# Surrogate-model predictions for possibly hypothetical materials (not first-principles results)

With ML-DFT (r2SCAN), we obtain for the praseodymium cadmium phosphide PrCd3P3 (P63/mmc) a ⟨ωph⟩ of 158 cm⁻¹. With ML-DFT (r2SCAN), we obtain for ordered Sr0.5Ba0.5F2 (I41/a) a ⟨ωph⟩ of 195 cm⁻¹. With ML-DFT (r2SCAN), we obtain for the potassium lithium titanium sulfide K2Li2TiS4 (P42/mcm) a ⟨ωph⟩ of 219 cm⁻¹. Calculations on alpha-hafnium nitride bromide with ML-r²SCAN+rVV10 yield a ⟨ωph⟩ of 274 cm⁻¹.